ML-DFT (r2SCAN) gives the (20-25) face of BiDySe$_3$ (space group R3m) (from the bulk band edges) (remark: 4f levels left out) an ionization potential of 5.50 eV.
ML-DFT (r2SCAN) gives the (20-1) surface of La2Hf2O7 (space group C2/m) (from the bulk band edges) an ionization potential of 6.60 eV.
ML-DFT (r2SCAN) predicts that the (331) surface of Rb2NaRhF6 (space group Fm-3m) (from the bulk band edges) has an ionization potential of 5.24 eV.
ML-r²SCAN+U predicts that the (10-2) face of Mn$_4$SbAsO$_{11}$ (space group P-1) (from the bulk band edges) has an ionization potential of 6.14 eV.
ML-DFT (r2SCAN) gives the (100) face of rock-salt MgTe (from the bulk band edges) an ionization potential of 5.00 eV.
ML-hybrid DFT (HSE06) predicts that the (001) face of LiNaKPS$_4$ (space group I-4) (from the bulk band edges) has an ionization potential of 6.30 eV.
ML-r²SCAN+rVV10 gives the (100) face of NbRb$_3$Se$_4$ (space group Pnma) (from the bulk band edges) an ionization potential of 4.68 eV.
ML-hybrid DFT (HSE06) gives the (100) face of IrCoLi$_4$O$_6$ (space group C2) (from the bulk band edges) an ionization potential of 5.22 eV.
ML-hybrid DFT (HSE06) predicts that the (11-20) face of MnNa$_2$F$_6$ (space group P6$_3$mc) (from the bulk band edges) has an ionization potential of 10.77 eV.
ML-hybrid DFT (HSE06) predicts that the (10-17) face of Pb$_6$TiU$_2$O$_{15}$ (space group R3m) (from the bulk band edges) has an ionization potential of 6.27 eV.
ML-hybrid DFT (HSE06) gives the (110) face of C$_{30}$H$_{26}$Co$_3$O$_{16}$ (space group P-1) (from the bulk band edges) an ionization potential of 5.96 eV.
ML-DFT (r2SCAN) gives the (010) surface of Al2TeS2 (space group Cc) (from the bulk band edges) an ionization potential of 6.00 eV.